Machine-learning estimates, not calculations

ML-r2SCAN+rVV10 gives Cu3Al(100) [Pmmn] grown on MnO2(101) [P42/mnm] (remark: this method failed a lab check: work of separation) an ideal work of separation of 2.49 J/m².
ML-r2SCAN+rVV10 predicts that ZrRh3(100) [Pm-3m] grown on Y3Ge5(011) [Fdd2] has an ideal work of separation of 4.17 J/m².
ML-r2SCAN+rVV10 predicts that PbTiO3(110) [Pm-3m] grown on Si3N4(10-10) [P31c] has an ideal work of separation of 3.22 J/m².
ML-r2SCAN+rVV10 gives ZnGeP2(101) [I-42d] grown on GaP(110) [F-43m] an ideal work of separation of 0.94 J/m².
ML-r2SCAN+rVV10 gives NbC(100) [Fm-3m] grown on Ta4N5(001) [I4/m] an ideal work of separation of 3.48 J/m².
ML-r2SCAN+rVV10 gives R32 Ni3S2(01-12) on I-42d CdSnP2(110) (remark: this method failed a lab check: work of separation) an ideal work of separation of 1.38 J/m².
ML-r2SCAN+rVV10 predicts that ZrPtGe(100) [Pnma] grown on HfH2(112) [I4/mmm] has an ideal work of separation of 2.79 J/m².
ML-r2SCAN+rVV10 predicts that Rb2Se(110) [Fm-3m] grown on CuInS2(110) [I-42d] has an ideal work of separation of 0.83 J/m².